YSbP₄O₁₄ (space group Pna2₁, orthorhombic) by ML-r²SCAN -> isotropic average of the lattice thermal conductivity tensor at 300 K without isotopic disorder (phonon Boltzmann equation, r2SCAN meta-GGA) 1.30 W/m-K
NiSnF₅ (space group C2/c, monoclinic) by ML-r²SCAN -> effective mass of a hole (m*h) 4.3 m_e
Li2SrCr2Se5 (space group P1) by ML-r²SCAN -> conduction-band effective mass 1.43 m_e
Pnma Co2Si(100) on F-43m GaAs(100) by ML-r²SCAN+rVV10 with HSE06 band edges (remark: this method failed a lab check) -> n-type barrier height 0.95 eV
Pt (space group Fm-3m, cubic), dilute Sn solute by ML-r²SCAN -> solution energy referenced to the solute's elemental chemical potential -1.45 eV
a-(B₂O₃)₀.₆₁(Nb₂O₅)₀.₂₉₅(ZnO)₀.₀₉₅ by ML-r²SCAN+rVV10 (remark: a learned potential made the glass) -> tensile modulus 48.9 GPa
ordered CaSe₀.₅S₀.₅ (space group P4/mmm, tetragonal), Ca vacancy (V_{Ca}) by ML-r²SCAN+rVV10 with HSE06 band edges (remark: further charges may be stable) -> trap level Et − Ev (−/0) 0.59 eV
HfInGe2 (space group Cmcm) by ML-r²SCAN -> predicted band gap 0.00 eV